Machine-learning estimates, not calculations

surrogate r²SCAN+rVV10 predicts that CsCl-type YbPd(111) grown on cubic FeNi₃(111) has a work per unit area to separate the interface into two free surfaces of 3.04 J/m^2. surrogate r²SCAN+rVV10 predicts that tetragonal TiGa₃(001) grown on MgCu2-type YNi₂(100) has a work per unit area to separate the interface into two free surfaces of 3.13 J/m^2. surrogate r²SCAN+rVV10 gives Y(0001) on SiO₂(101) (α-cristobalite type) (remark: this method failed a lab check: a work of adhesion's change between two substrates) a reversible work per unit area to separate the interface into two free surfaces of 0.92 J/m^2. surrogate r²SCAN+rVV10 gives hexagonal Mo₂GaC(0001) grown on tetragonal RbAlF₄(100) (remark: this method failed a lab check: work of separation) a work per unit area to separate the interface into two free surfaces of 0.69 J/m^2.